Surrogate-model predictions for materials that may not exist (not calculations).

We ran ML-HSE06 on a F<sub>Se</sub> center in Cu<sub>2</sub>B<sub>2</sub>SeS<sub>3</sub> (space group C2) (remark: further charges may be stable) and found that its (0/+1) level relative to the valence band maximum is 1.55 eV.
We ran ML-r2SCAN on a (001)-oriented surface of Sc<sub>5</sub>Sn<sub>2</sub>Se<sub>3</sub> (space group C2/m) and found that its workfunction is 3.76 eV.
We ran ML-HSE06 on Sn<sub>3</sub>Bi<sub>6</sub>Te<sub>12</sub>As<sub>10</sub> (space group Cccm) and found that its estimated band gap E<sub>g</sub> is 0.33 eV.
When MgBe3Se4 (space group Pm) is calculated with ML-r2SCAN+rVV10, the B<sub>0</sub> is 70 GPa.